Neural-network predictions for materials that may not exist (not simulated directly).

Formula, Symmetry, Case, Method, Remark, Charge-state transition level (0/-) referenced to the VBM [eV]
barium hexafluoroarsenate (Ba(AsF6)2), P1, antimony substituting for arsenic, ML-r2SCAN+rVV10 with HSE06 band edges, further charges may be stable, 6.78
RaSi7N10, Pc, vacant nitrogen site, ML-r2SCAN with HSE06 band edges, further charges may be stable, 3.68
Pb2TaO2(SeO3)2Cl, P2_1, oxygen antisite on the chlorine site, ML-HSE, further charges may be stable, 1.25
Li5AlF8, P4332, O on F's site, ML-r2SCAN with HSE06 band edges, further charges may be stable, 4.63
zinc tetraphosphide (ZnP4), P4_12_12, carbon substituting for phosphorus, ML-DD-RSH-CAM, further charges may be stable, 0.30
magnesium telluride (MgTe), P6_3mc, copper substituting for magnesium, ML-HSE, further charges may be stable, 0.85
Ba7CrNb16O48, Pm, manganese substituting for niobium, ML-HSE, further charges may be stable, 0.64
Ba3WN4, Pmn2_1, vacant tungsten site, ML-r2SCAN with HSE06 band edges, further charges may be stable, 2.11
orthorhombic calcium fluoride, -, vacant fluorine site, ML-DD-RSH-CAM, further charges may be stable, 9.34
Sr5Ga6O14, P2_1/c, lithium substituting for strontium, ML-HSE, further charges may be stable, 0.86
Fe2Si3, Pbcn, In on Si's site, ML-HSE, further charges may be stable, 0.17
Mg2Zn3SeS4, I-4m2, Li on Mg's site, ML-r2SCAN with HSE06 band edges, further charges may be stable, 0.79